Estimates for ideal, clean interfaces

[ML-predicted r2SCAN+rVV10] ScB2(10-11)/AlB2(10-12): ideal work of separation = 3 J m⁻²